Estimates only: a machine-learned model predicted what each named method would give, and no value below is a calculation or measurement. Some random noise has been added.

We report the estimated r2SCAN+rVV10 relaxed separation work for Ru(0001) bonded to rutile-type TiO2(110) with an amount of S equivalent to 0.42 ML in between (remark: this method failed a lab check: a work of adhesion's change between two substrates) as about 0.6 J/m².
Estimated r2SCAN puts the relaxed work of separation (impurity left on the energetically preferred surface) for CoAl(110) on WSi-ended W5Si3(110) (W5Si3 structure) with 0.46 ML of Cl trapped beneath the film (remark: not checked against measurements) at 0.2 J/m2.
For reference, the estimated r2SCAN+rVV10 film-substrate work of separation (including relaxation, with the impurity remaining on the surface where it is more stable) for an overlayer of Ag(001) on TiSi2(111) (C49 structure) with 4.9 F atoms per square nanometre at the buried interface (remark: this method has passed no lab check, and failed one on pairs that react) is about 0.9 J/m².
Our estimated r2SCAN+rVV10 estimate of the work of separation (relaxed, with the impurity staying on whichever surface gives the lower energy) for the In(101)/TiSi-ended Mn5Si3-type Ti5Si3(10-11) stack with 5.7e14 atoms/cm² of S between the layers (remark: this method has passed no lab check, and failed one on pairs that react) is 0.8 J/m2.
According to estimated r2SCAN, the work of adhesion (energy per area to part the interface into relaxed surfaces, leaving the impurity where the energy is lower) for Sn(100) in contact with Co2Si-type Ni2Si(210) across an interface containing B at a dose of 1.2e15 cm^-2 (remark: not checked against measurements) equals about 1.0 J/m².
Estimated r2SCAN | Ag(111) on W-ended WC(0001) (tungsten carbide structure) with 1/4 ML of B between them (remark: not checked against measurements) | relaxed separation work (lower of the values for leaving the impurity on the film or on the substrate) | 2.6 J/m2
